These calculated values have been blurred a little, so none is exact

Calculations on migration of the Ge_Si–V_Si pair in 4H-carborundum (doubly negative, unpaired electrons: 2) with approximate hybrid DFT (HSE06) yield an energy barrier for migration within the (0 0 1) plane of 2.79 eV.